Estimates for ideal, clean interfaces

Within ML-r2SCAN+rVV10, ZrAl3(001)/MgH2(100) (remark: this method failed a lab check: work of separation) is found to have an ideal work of separation (W_sep) of 1.02 J/m².
YSi(001)/MgAu(100) was studied in ML-r2SCAN+rVV10, where its ideal work of separation (W_sep) equals 2.2 J/m².
Within ML-r2SCAN+rVV10, YSi(010)/NiSb(10-10) is found to have an ideal work of separation (W_sep) of 1.94 J/m².
Within ML-r2SCAN+rVV10, P6222 TaGe2(0001) on R-3c CaCO3(0001) (remark: this method failed a lab check: work of separation) is found to have an ideal work of separation (W_sep) of 0.93 J/m².
Within ML-r2SCAN+rVV10, PbS(110)/KAuO2(001) is found to have an ideal work of separation (W_sep) of 0.28 J/m².
WN(0001)/Ag2SeO4(001) was studied in ML-r2SCAN+rVV10 (remark: this method failed a lab check: work of separation), where its ideal work of separation (W_sep) equals 4.44 J/m².
Pd2B(010)/PdHg(101) was studied in ML-r2SCAN+rVV10, where its ideal work of separation (W_sep) equals 2.7 J/m².
P63/mmc Co(10-10) on Im-3m Nb(100) was studied in ML-r2SCAN+rVV10, where its ideal work of separation (W_sep) equals 4.21 J/m².
HfSiS(001)/FeS2(100) was studied in ML-r2SCAN+rVV10 (remark: this method failed a lab check: work of separation), where its ideal work of separation (W_sep) equals 0.38 J/m².
Within ML-r2SCAN+rVV10, Cmcm BaZnOS(110) on Pm-3m CsBr(110) is found to have an ideal work of separation (W_sep) of 0.62 J/m².
Within ML-r2SCAN+rVV10, Rh(100)/BaSiN2(010) (remark: this method failed a lab check: work of separation) is found to have an ideal work of separation (W_sep) of 0.97 J/m².
Ni(111) on HfSi2(101) (C49 structure) was studied in ML-r2SCAN+rVV10 (remark: this method has passed no lab check, and failed one on pairs that react), where its separation work equals 4.06 J/m².